{"compound": "MoSi2 on Ga2AsP(110)", "method": "ML-r²SCAN", "interface energy [J/m²]": 1.85}